Machine-learning estimates, not calculations

ML-predicted r2SCAN+rVV10 predicts that vanadium (100) [Im-3m] deposited on KErS2 (10-11) [R-3m] (remark: this method failed a lab check: work of separation) has a work of separation of 1.33 J/m².
ML-predicted r2SCAN+rVV10 gives thallium (0001) on top of titanium disilicide (010) (C54 type) (remark: this method has passed no lab check, and failed one on pairs that react) a work of separation of 1.23 J/m².
ML-predicted r2SCAN+rVV10 gives platinum silicide (101) [Pnma] deposited on Ti2AlC (0001) [P63/mmc] a work of separation of 4.51 J/m².
ML-predicted r2SCAN+rVV10 predicts that P63/mmc TiSe(10-10) on Im-3m Na(110) has a work of separation of 0.76 J/m².
ML-predicted r2SCAN+rVV10 gives zirconia (111) [Fm-3m] deposited on aluminum fluoride (0001) [R-3c] a work of separation of 1.14 J/m².
ML-predicted r2SCAN+rVV10 predicts that P-3m1 AgScSe2(10-12) on R-3m KNdTe2(0001) has a work of separation of 0.38 J/m².
ML-predicted r2SCAN+rVV10 predicts that TaNi2 (110) [I4/mmm] deposited on YbIn (100) [Pm-3m] has a work of separation of 3.06 J/m².
ML-predicted r2SCAN+rVV10 predicts that Nb2B3 (111) [Cmcm] deposited on nickel (111) [Fm-3m] has a work of separation of 3.91 J/m².